Predictions of a model fitted to DFT for possibly hypothetical materials.

crystal & symmetry & functional & stiffness coefficient c$_{12}$ [GPa] \\
\hline
orthorhombic SrZn$_{2}$O$_{3}$ & Immm, no. 71 & ML-DFT-r2SCAN & 89 \\
triclinic Zr$_{6}$Pd$_{5}$Zn & P-1, no. 2 & ML-DFT-r2SCAN & 120 \\
tetragonal Y$_{2}$PdAu$_{3}$ & P4mm, no. 99 & ML-DFT-r2SCAN & 101 \\
La4SiBiS2 & R-3m & ML-r2SCAN+rVV10 & 36 \\
rhombohedral Ge$_{3}$Te$_{4}$ & R-3m, no. 166 & ML-r2SCAN+rVV10 & 36 \\
La2AlMoO6 & R3 & ML-r2SCAN+U & 139 \\
monoclinic La$_{3}$Y$_{2}$Cu$_{7}$ & Cm, no. 8 & ML-DFT-r2SCAN & 51 \\
rhombohedral ZnInTi(PO$_{4}$)$_{3}$ & R3c, no. 161 & ML-r2SCAN+U and HSE06 & 111 \\
tetragonal Ir$_{3}$Co & I4/mmm, no. 139 & ML-DFT-r2SCAN & 236 \\
triclinic Ba$_{6}$Mg$_{11}$F$_{34}$ & P-1, no. 2 & ML-DFT-r2SCAN & 43 \\
monoclinic Mg$_{3}$NbO$_{4}$ & P2/c, no. 13 & ML-r2SCAN+U & 98 \\
monoclinic Fe$_{2}$SeS$_{3}$ & Pm, no. 6 & ML-DFT-r2SCAN & 62 \\
orthorhombic LuSc$_{8}$Sn$_{18}$Te$_{28}$ & Pmm2, no. 25 & ML-r2SCAN+rVV10 & 28 \\
tetragonal Mg$_{4}$GaSn$_{5}$ & P4/mmm, no. 123 & ML-DFT-r2SCAN & 45 \\
monoclinic Sr$_{3}$Ca$_{3}$Si$_{2}$AsF & P2/m, no. 10 & ML-DFT-r2SCAN & 22 \\
orthorhombic TiGeTe$_{4}$ & Cmc2$_{1}$, no. 36 & ML-r2SCAN+rVV10 & 13 \\
La3YMn4Si4 & P4mm & ML-DFT-r2SCAN & 30 \\
rhombohedral Co$_{3}$Se & R-3m, no. 166 & ML-r2SCAN+rVV10 & 69 \\
trigonal Na$_{2}$EuSiO$_{4}$ & P3$_{1}$21, no. 152 & ML-PBEsol+U & 52 \\
HoRh2B2 & I4/mmm & ML-DFT-r2SCAN & 148 \\
tetragonal MgAs$_{2}$ & P4$_{1}$2$_{1}$2, no. 92 & ML-r2SCAN+rVV10 & 38 \\
tetragonal TiVRe$_{2}$ & P4/mmm, no. 123 & ML-DFT-r2SCAN & 166 \\
Ca2BiPdO6 & P21/c & ML-DFT-r2SCAN & 117 \\
tetragonal NaIr$_{2}$F$_{11}$ & I4/mcm, no. 140 & ML-DFT-r2SCAN & 17 \\